Machine-learning estimates, not calculations

- Zr3AlN(001) (Cmcm) on Sr2NI(0001) (R-3m): estimated r2SCAN+rVV10 (remark: this method failed a lab check: work of separation) interfacial work of separation 0.48 J/m2
- Hf3Al3C5(0001) (P63/mmc) on MgO(100) (Fm-3m): estimated r2SCAN+rVV10 (remark: this method failed a lab check: work of separation) interfacial work of separation 1.15 J/m2
- PtSe2(0001) (P-3m1) on BaAg2(112) (Imma): estimated r2SCAN+rVV10 interfacial work of separation 1.06 J/m2
- Pm-3m NdZn(111) on P63/mmc La(0001): estimated r2SCAN+rVV10 interfacial work of separation 2.07 J/m2
- Ba3GeO(010) (Pnma) on Bi2GeO5(100) (Cmc21): estimated r2SCAN+rVV10 interfacial work of separation 1.21 J/m2
- Cmcm Nb2B3(010) on R-3m Y2C(10-14): estimated r2SCAN+rVV10 interfacial work of separation 2.68 J/m2
- P-62m TaN(11-20) on P63/mmc Mg(0001): estimated r2SCAN+rVV10 interfacial work of separation 2.38 J/m2
- Cu3Al(100) (Pmmn) on V6C5(0001) (P3112): estimated r2SCAN+rVV10 interfacial work of separation 3.92 J/m2
- I4/mmm VNi3(112) on I41md TaAs(101): estimated r2SCAN+rVV10 interfacial work of separation 3.83 J/m2
- P63/mmc LiO(10-12) on Fm-3m SrS(100): estimated r2SCAN+rVV10 interfacial work of separation 0.98 J/m2
- P63/mcm Ti5Si3(0001) on P63/m Sr3GaN3(0001): estimated r2SCAN+rVV10 (remark: this method failed a lab check: work of separation) interfacial work of separation 2.78 J/m2
- LaSn3(111) (Pm-3m) on ZnO(0001)B (P63mc): estimated r2SCAN+rVV10 (remark: this method failed a lab check: work of separation) interfacial work of separation 2.08 J/m2
- Ti2InN(0001) (P63/mmc) on ZnTiO3(0001) (R-3): estimated r2SCAN+rVV10 (remark: this method failed a lab check: work of separation) interfacial work of separation 3.09 J/m2
- PtS(101) (P42/mmc) on BiAlO3(11-20) (R3c): estimated r2SCAN+rVV10 interfacial work of separation 0.91 J/m2
- VRh3(110) (Pm-3m) on CuAlS2(110) (I-42d): estimated r2SCAN+rVV10 (remark: this method failed a lab check: work of separation) interfacial work of separation 2.76 J/m2
- Cu3Au(100) (Pm-3m) on MoTe2(001) (P21/m): estimated r2SCAN+rVV10 interfacial work of separation 1.35 J/m2
- Al(110) (Fm-3m) on Ir2P(100) (Fm-3m): estimated r2SCAN+rVV10 interfacial work of separation 5.68 J/m2
- P63/mmc NbSe2(0001) on P63/mmc CuS(0001): estimated r2SCAN+rVV10 interfacial work of separation 0.9 J/m2
- Al4CO4(110) (Cmc21) on LiRhO2(0001) (R-3m): estimated r2SCAN+rVV10 interfacial work of separation 1.47 J/m2
- Ti2GaN(0001) (P63/mmc) on TiIr3(110) (Pm-3m): estimated r2SCAN+rVV10 interfacial work of separation 6.33 J/m2
- NbPd3(101) (I4/mmm) on LaSeF(0001) (P63/mmc): estimated r2SCAN+rVV10 (remark: this method failed a lab check: work of separation) interfacial work of separation 1.23 J/m2
- C2/m NbAs2(20-1) on R-3m PtCoO2(01-12): estimated r2SCAN+rVV10 interfacial work of separation 1.87 J/m2
- Au(111) (Fm-3m) on FeB(110) (Pnma): estimated r2SCAN+rVV10 interfacial work of separation 2.26 J/m2
- Zr5Te6(10-10) (P-3m1) on TaSe3(10-1) (P21/m): estimated r2SCAN+rVV10 interfacial work of separation 0.37 J/m2